ML estimates for materials that may not exist:

monolayer α-In2Se3 (octahedral In down) on Mg(0001) by ML-r²SCAN+rVV10 => unrelaxed work of adhesion 3.4 J/m²
1L-SnS₂ in contact with CuZn (110) by ML-r²SCAN+rVV10 => unrelaxed work of adhesion 4.7 J/m²
monolayer GeSe on Fe(110) by ML-r²SCAN+rVV10 => unrelaxed work of adhesion 3.3 J/m²
1L-MoSi₂N₄ in contact with NbC (100) by ML-r²SCAN+rVV10 => unrelaxed work of adhesion 0.5 J/m²
1L-MoSi₂N₄ in contact with Rh (100) by ML-r²SCAN+rVV10 => unrelaxed work of adhesion 0.6 J/m²
monolayer GaTe on MoSi2(110) by ML-r²SCAN+rVV10 => unrelaxed work of adhesion 0.8 J/m²
1L-phosphorene in contact with Co (101̄0) by ML-r²SCAN+rVV10 => unrelaxed work of adhesion 3.8 J/m²
1L-BiOI in contact with Ag (100) by ML-r²SCAN+rVV10 => unrelaxed work of adhesion 0.5 J/m²
1L-MoSi₂N₄ in contact with IrTe₂ by ML-r²SCAN+rVV10 => unrelaxed work of adhesion 0.3 J/m²
monolayer WSe2 on Au(100) by ML-r²SCAN+rVV10 => unrelaxed work of adhesion 0.7 J/m²
1L-ZrSe₃ in contact with Nb (110) by ML-r²SCAN+rVV10 => unrelaxed work of adhesion 4.2 J/m²
monolayer MoSi2N4 on Pb(100) by ML-r²SCAN+rVV10 => unrelaxed work of adhesion 0.3 J/m²